Estimates, from a fitted model

Columns: ML-estimated unit-cell parameter a [Angstrom]; ML-estimated θ_D [K]; ML-estimated thermal conductivity k [W m⁻¹ K⁻¹]; ML-estimated highest Raman-active frequency [cm⁻¹]
Pr₃Si₂.₄Sn₃.₆N₁₁ (P4bm) | 8.7 470 4.7 930
Tm₀.₁B₁.₉O₃ (Ia3̄) | 11.8 600 6.9 1600
KSn₉Ni₂ (P6/mmm) | 8.9 210 18 200
Sn0.09Te0.3Pb0.91Se0.7 (Fm-3m) | 6.17 170 1.1 52
Ho₂NiAs₂ (P6₃/mmc) | 4.07 300 3.8 230
NaMg₂ (P6₃/mmc) | 5.84 330 57 250
PrNi₃C (Pm3̄m) | 4.08 300 13 570
BaRu2As1.12Si0.88 (I4/mmm) | 4.27 280 15 410